Surrogate-model predictions

When P4/mmm PdHg(101) on Pm-3m BaMoO3(111) is calculated with ML-predicted r2SCAN+rVV10, the work of separation is 2.3 J m-2.

When BaSe3(100) covered by TiSi2(010) (Fddd) is calculated with ML-predicted r2SCAN+rVV10 (remark: this method failed a lab check: work of separation), the work of separation is 1.6 J m-2.

We ran ML-predicted r2SCAN+rVV10 on a Ta(110)/VB(101) stack (remark: this method has passed no lab check, and failed one on pairs that react) and found that its work of separation is 5.1 J m-2.

We ran ML-predicted r2SCAN+rVV10 on TbZn(111) covered by Al(100) and found that its work of separation is 2.3 J m-2.